## Y3Ge5 on ZnO(10-10)
ML-DFT-r2SCAN results
specific interfacial energy: -2.72 J/m2

## Zr2Pd on an AlGaN2(0001) substrate
ML-DFT-r2SCAN results
specific interfacial energy: -0.47 J/m2

## Rh2Ge on an AlGaN2(0001) substrate
ML-DFT-r2SCAN results
specific interfacial energy: 1.73 J/m2

## AuSn on a zinc sulfide (001) substrate
ML-DFT-r2SCAN results
specific interfacial energy: 0.74 J/m2